## Sc3Cr2TcO9 (P2_1/c, #14)
an ML model of an independent-particle absorption spectrum (r2SCAN, shifted to HSE06's gap) results
real refractive index (589 nm): 2.47

## Ba2MnRe2Pb2O12 (P2/m)
ML-r2SCAN+U shifted to the HSE06 gap results
real refractive index (589 nm): 2.68

## CsI2F (P4/mmm, #123)
ML-r2SCAN shifted to the HSE06 gap + SOC results
real refractive index (589 nm): 2.15

## RbZn4(BO3)(PO4)2 (P2_1/m, #11)
ML-r2SCAN shifted to the HSE06 gap results
real refractive index (589 nm): 1.60

## SrPbBr4 (C2/m)
ML-r2SCAN+rVV10 shifted to the HSE06 gap results
real refractive index (589 nm): 2.02

## KMg3GeBiTeSe5 (Ibam, #72)
ML-r2SCAN+rVV10 shifted to the HSE06 gap results
real refractive index (589 nm): 3.27

## TlY(BO3)2 (R-3, #148)
an ML model of an independent-particle absorption spectrum (r2SCAN, shifted to HSE06's gap) results
real refractive index (589 nm): 1.91

## Fe2OS2 (P2_1/c, #14)
ML-r2SCAN shifted to the HSE06 gap results
real refractive index (589 nm): 3.87

## Ca(VO)2(AsO4)2 (Fdd2, #43)
ML-r2SCAN+U shifted to the HSE06 gap results
real refractive index (589 nm): 2.03

## Sm4GaSbS9 (Aea2, #41)
ML-r2SCAN shifted to the HSE06 gap results
real refractive index (589 nm): 2.81

## Ag3LiO2 (R-3m, #166)
ML-r2SCAN shifted to the HSE06 gap results
real refractive index (589 nm): 2.76

## Cs3K5Te6Pd3Au2 (P1, #1)
ML-r2SCAN+rVV10 shifted to the HSE06 gap results
real refractive index (589 nm): 2.99

## ZnTiO3 (P2_1/c, #14)
ML-r2SCAN+U shifted to the HSE06 gap results
real refractive index (589 nm): 2.25

## CaMn3S4Cl18F6 (P-1, #2)
ML-r2SCAN shifted to the HSE06 gap results
real refractive index (589 nm): 1.96

## MnZr(VO4)2 (I-4m2)
ML-r2SCAN+U shifted to the HSE06 gap results
real refractive index (589 nm): 2.34

## CdSe2O5 (Pbcn, #60)
ML-r2SCAN shifted to the HSE06 gap results
real refractive index (589 nm): 1.95